Machine-learning estimates, not calculations

Ce(001) on AlF3(11−20) (rhombohedral trifluoride structure) by ML-estimated r²SCAN+rVV10 (remark: this method failed a lab check: a work of adhesion's change between two substrates) => interfacial work of separation 0.9 J m-2
cobalt(0001) [P6_3/mmc] grown on sodium(111) [Im-3m] by ML-estimated r²SCAN+rVV10 => interfacial work of separation 1.5 J m-2
hafnium dihydride (101) [I4/mmm] grown on CaAgP(10-10) [P-62m] by ML-estimated r²SCAN+rVV10 (remark: this method failed a lab check: work of separation) => interfacial work of separation 1.8 J m-2
Fd-3m Si(100) on Pnma Ca2GeO4(010) by ML-estimated r²SCAN+rVV10 => interfacial work of separation 1.8 J m-2
R-3m PdCoO2(0001) on P212121 GeF2(101) by ML-estimated r²SCAN+rVV10 (remark: this method failed a lab check: work of separation) => interfacial work of separation 1.9 J m-2
lanthanum(111)/potassium tantalate (110) interface by ML-estimated r²SCAN+rVV10 (remark: this method failed a lab check: a work of adhesion's change between two substrates) => interfacial work of separation 1.8 J m-2
yttrium phosphide (100) [Fm-3m] grown on titanium aluminum carbide 312 (0001) [P6_3/mmc] by ML-estimated r²SCAN+rVV10 => interfacial work of separation 2.5 J m-2
nickel germanide (001) [Pnma] grown on lithium hydroxide (001) [P4/nmm] by ML-estimated r²SCAN+rVV10 (remark: this method failed a lab check: work of separation) => interfacial work of separation 0.4 J m-2
barium metaplumbate (100) [Imma] grown on NbRuSb(110) [F-43m] by ML-estimated r²SCAN+rVV10 => interfacial work of separation 3.7 J m-2
Cmce CoGe2(110) on Cmc21 BaZnF4(010) by ML-estimated r²SCAN+rVV10 (remark: this method failed a lab check: work of separation) => interfacial work of separation 0.5 J m-2
YCu5(11-21) [P6/mmm] grown on tellurium(10-10) [P3_121] by ML-estimated r²SCAN+rVV10 (remark: this method failed a lab check: work of separation) => interfacial work of separation 1.9 J m-2
yttrium disilicide (10-11) [P6/mmm] grown on praseodymium oxybromide (001) [P4/nmm] by ML-estimated r²SCAN+rVV10 (remark: this method failed a lab check: work of separation) => interfacial work of separation 0.3 J m-2
Pnma SrCO3(101) on P63mc AlN(11-20) by ML-estimated r²SCAN+rVV10 => interfacial work of separation 1.1 J m-2
HoTl(100) [Pm-3m] grown on Si3Ge(112) [P-4m2] [diamond structure (110)] by ML-estimated r²SCAN+rVV10 (remark: this method failed a lab check: work of separation) => interfacial work of separation 3.1 J m-2
Fm-3m VN(100) on Fd-3m LaPt2(111) by ML-estimated r²SCAN+rVV10 => interfacial work of separation 2.1 J m-2
cobalt disilicide (110) [Fm-3m] grown on iron disulfide (100) [Pa-3] by ML-estimated r²SCAN+rVV10 (remark: this method failed a lab check: work of separation) => interfacial work of separation 1.6 J m-2
TaMoN(001) [P4/nmm] grown on molybdenum ditelluride (0001) [P6_3/mmc] by ML-estimated r²SCAN+rVV10 (remark: this method failed a lab check: work of separation) => interfacial work of separation 0.9 J m-2
LaAsTe(001) [Pnma] grown on Ga2AsP(100) [P-4m2] [zincblende (110)] by ML-estimated r²SCAN+rVV10 => interfacial work of separation 0.6 J m-2
Mo2GaC(0001) [P6_3/mmc] grown on silver(111) [Fm-3m] by ML-estimated r²SCAN+rVV10 => interfacial work of separation 3.2 J m-2
niobium arsenide (001) [I4_1md] grown on iron platinum (001) [P4/mmm] by ML-estimated r²SCAN+rVV10 => interfacial work of separation 4.4 J m-2
I4/m Zr5Te4(110) on Cmcm ScGe2(010) by ML-estimated r²SCAN+rVV10 => interfacial work of separation 1.5 J m-2
I4/mcm Co2B(110) on P6/mmm YSi2(10-11) by ML-estimated r²SCAN+rVV10 => interfacial work of separation 4 J m-2
silicon(110) [Fd-3m] grown on erbium oxyselenide (01-11) [P-3m1] by ML-estimated r²SCAN+rVV10 => interfacial work of separation 1.3 J m-2
zirconium nitride (100) [Fm-3m] grown on hafnium carbide (100) [Fm-3m] by ML-estimated r²SCAN+rVV10 => interfacial work of separation 4.2 J m-2